# Predictions of a model fitted to DFT for known or invented materials (not first-principles results)

- SnCl₂ (tin(II) chloride) [C2/c]: ML-r2SCAN+rVV10 predicted bandgap energy 2.81 eV
- Sb3AsSe6 [R3]: ML-r²SCAN K_0 15.8 GPa
- CaH2 [Pnma], (011) surface: ML-r2SCAN+rVV10 surface energy σ 0.78 J/m^2
- Ge₄BiSTe [Cmcm]: ML-HSE predicted bandgap energy 0.00 eV
- (311̄) Ca₂MgTeO₆ surface [C2/m], from the bulk band edges: ML-HSE ionization energy 7.92 eV
- KSmW₂O₈ [C2/m], neutral oxygen monovacancy, O-rich: ML-r²SCAN defect formation enthalpy ΔH_f 5.32 eV
- (310) trirutile iron tellurate surface, from the bulk band edges: ML-r2SCAN+U ionization energy 7.71 eV
- TlCuPaSe₃ [Cmcm]: ML-r²SCAN elastic shear modulus 17.8 GPa
- Al₂In₃Fe₃Ir₄O₁₈ [P1̄]: ML-r2SCAN+rVV10 K_0 215 GPa
- HfSiS–1L-ZrS₃ interface: ML-r2SCAN+rVV10 with HSE06 band edges (remark: this method failed a lab check) barrier height Φ_Bn 0.19 eV
- CuAu(101) on SiC(10−10) (4H structure): ML-r2SCAN+rVV10 with HSE06 band edges barrier height Φ_Bn 1.83 eV
- OsTe2F12 [P21/m]: ML-r²SCAN formation enthalpy -2.06 eV atom⁻¹
- Yb₂IrIn₈ [P4/mmm], Yb–Ir antisite pair, charge: 0: ML-r²SCAN formation energy of a pair of neighbouring anti-site defects 2.29 eV
- HfGa₃/GaN(0001̄): ML-r2SCAN with HSE06 band edges (remark: this method failed a lab check) barrier height Φ_Bn 0.72 eV
- amorphous SiO₂/HfO₂ gate stack with 50% Al–50% Pr oxide dipole layer: ML-r²SCAN (remark: a learned potential made the glass; this method failed a lab check; the HfO2 is largely crystalline) ΔV_T -0.328 V
- non-crystalline Al₁₉.₁La₉.₉Hf₉.₂O₆₁.₈: ML-r2SCAN+rVV10 (remark: a learned potential made the glass) formation energy per atom -3.52 eV atom⁻¹